# Properties predicted by machine learning for known or invented materials (not simulated directly)

P63/mmc LaSeF(0001) on Fm-3m ZrO2(111), fit 2 by ML-r2SCAN+rVV10 with HSE06 band edges -> band offset VBM(LaSeF) − VBM(ZrO2) 2.53 eV
cadmium zinc telluride (CdZnTe2) (P3m1), (11-20) surface by ML-r2SCAN+rVV10 -> surface formation energy 0.34 J/m²